Machine-learning estimates, not calculations

Formula & Space group & System & Functional & Remark & Result \\
\hline
monoclinic HfO$_2$ & - & vacancy-assisted diffusion of substitutional yttrium on hafnium sites, q = -5 & ML-estimated r2SCAN & - & migration barrier 2.72 eV \\
hexagonal GaN & - & vacancy–sodium defect pair ($\mathrm{v_{Ga}}$–$\mathrm{Na_{i}}$) & ML-HSE06 & - & complex binding energy (neutral pair from neutral constituents, positive if bound) 3.5 eV \\
GaP & F-43m & Pd migration by the interstitial mechanism, zinc-blende, charge 0 & estimated r2SCAN & - & migration barrier 0.47 eV \\
zinc-blende ZnSe & F-43m, #216 & aluminum–strontium defect pair ($\mathrm{Al_{Zn}}$–$\mathrm{Sr_{Zn}}$) & surrogate HSE06 & - & complex binding energy (neutral pair from neutral constituents, positive if bound) 0.1 eV \\
beta-Ga$_2$O$_3$ & C2/m, #12 & cadmium–manganese defect pair ($\mathrm{Cd_{Ga}}$–$\mathrm{Mn_{Ga}}$) & surrogate HSE06 & shallow levels aren't counted & E$_{CBM}$ - E(+/0) 3.15 eV \\
rutile GeO$_2$ & - & diffusion of interstitial boron, q = +1 & ML-HSE06 & - & migration barrier 1.32 eV \\
HfZrO$_4$ & Pc, #7 & aluminum–iron defect pair ($\mathrm{Al_{Zr}}$–$\mathrm{Fe_{Zr}}$), an ordered alloy & ML-estimated HSE06 & shallow levels aren't counted & E$_{CBM}$ - E(0/-) 4.38 eV \\
cubic BAs & F-43m, #216 & calcium–fluorine defect pair ($\mathrm{Ca_{B}}$–$\mathrm{F_{i}}$) & ML-predicted HSE06 & shallow levels aren't counted & E(+/0) - E$_{VBM}$ 0.2 eV \\
2H-WS$_2$ & - & tin–copper defect pair ($\mathrm{Sn_{W}}$–$\mathrm{Cu_{i}}$) & ML-estimated HSE06 & - & complex binding energy (E$_F$ at the CBM, positive if bound) 0.86 eV \\
α-Al$_2$O$_3$ & - & beryllium–nitrogen defect pair ($\mathrm{Be_{Al}}$–$\mathrm{N_{O}}$) & estimated HSE06 & - & complex binding energy (neutral pair from neutral constituents, positive if bound) 1.26 eV \\
hexagonal BN & - & carbon–silicon defect pair ($\mathrm{C_{B}}$–$\mathrm{Si_{B}}$) & ML-HSE06 & shallow levels aren't counted & E$_{CBM}$ - E(0/-) 0.76 eV \\
3C-SiC & F-43m, #216 & vacancy–chromium defect pair ($\mathrm{v_{Si}}$–$\mathrm{Cr_{i}}$) & ML-predicted HSE06 & - & complex binding energy (($\mathrm{v_{Si}}$-$\mathrm{Cr_{i}}$) (q = +2) formed from $\mathrm{v_{Si}}$ (q = 0) + $\mathrm{Cr_{i}}$ (q = +2), positive if bound) 3.57 eV \\
beta-Si$_3$N$_4$ & - & magnesium–yttrium defect pair ($\mathrm{Mg_{Si}}$–$\mathrm{Y_{Si}}$) & ML-estimated HSE06 & - & complex binding energy (E$_F$ at the CBM, positive if bound) -1.22 eV \\
α-quartz SiO$_2$ & - & beryllium–sulfur defect pair ($\mathrm{Be_{Si}}$–$\mathrm{S_{O}}$) & ML-HSE06 & - & complex binding energy (($\mathrm{Be_{Si}}$-$\mathrm{S_{O}}$) (q = +3) formed from $\mathrm{Be_{Si}}$ (q = +1) + $\mathrm{S_{O}}$ (q = +2), positive if bound) 6.73 eV \\
zinc-blende InP & F-43m, #216 & tungsten–vacancy defect pair ($\mathrm{W_{In}}$–$\mathrm{v_{P}}$) & ML-HSE06 & - & complex binding energy (($\mathrm{W_{In}}$-$\mathrm{v_{P}}$) (q = -1) formed from $\mathrm{W_{In}}$ (q = 0) + $\mathrm{v_{P}}$ (q = -1), positive if bound) 1.25 eV \\
zinc-blende AlAs & - & diffusion of interstitial bismuth, q = 0 & surrogate r2SCAN & - & migration barrier 1.23 eV \\
ZB GaAs & - & barium–zinc defect pair ($\mathrm{Ba_{Ga}}$–$\mathrm{Zn_{Ga}}$) & ML-HSE06 & - & complex binding energy (neutral pair from neutral constituents, positive if bound) 0.66 eV \\
m-ZrO$_2$ & - & beryllium–niobium defect pair ($\mathrm{Be_{Zr}}$–$\mathrm{Nb_{Zr}}$) & ML-HSE06 & - & complex binding energy (E$_F$ at the CBM, positive if bound) -0.18 eV \\
AlN & P63mc & Sr migration by the vacancy mechanism, wurtzite, on Al's site, paired with a vacancy of Al, charge -4 & ML-r2SCAN & - & migration barrier 3.01 eV \\
zinc-blende CdTe & F-43m, #216 & aluminum–potassium defect pair ($\mathrm{Al_{Cd}}$–$\mathrm{K_{Cd}}$) & estimated HSE06 & - & complex binding energy (neutral pair from neutral constituents, positive if bound) 1.97 eV \\
diamond cubic Si & Fd-3m & Ag on Si's site next to interstitial vanadium (V, which isn't a vacancy) & ML-predicted HSE06 & - & complex binding energy (neutral pair from neutral constituents, positive if bound) 2.04 eV \\
wurtzite ZnO & P6$_3$mc, #186 & strontium–tellurium defect pair ($\mathrm{Sr_{Zn}}$–$\mathrm{Te_{O}}$) & ML-estimated HSE06 & shallow levels aren't counted & E(3+/2+) - E$_{VBM}$ 0.09 eV \\
anatase TiO$_2$ & I4$_1$/amd, #141 & calcium–lanthanum defect pair ($\mathrm{Ca_{Ti}}$–$\mathrm{La_{Ti}}$) & ML-predicted HSE06 & - & complex binding energy (($\mathrm{Ca_{Ti}}$-$\mathrm{La_{Ti}}$) (q = -1) formed from $\mathrm{Ca_{Ti}}$ (q = 0) + $\mathrm{La_{Ti}}$ (q = -1), positive if bound) 0.28 eV \\
alpha-Ge & - & boron–antimony defect pair ($\mathrm{B_{Ge}}$–$\mathrm{Sb_{Ge}}$) & estimated HSE06 & - & complex binding energy (($\mathrm{B_{Ge}}$-$\mathrm{Sb_{Ge}}$) (q = 0) formed from $\mathrm{B_{Ge}}$ (q = -1) + $\mathrm{Sb_{Ge}}$ (q = +1), positive if bound) 0.34 eV \\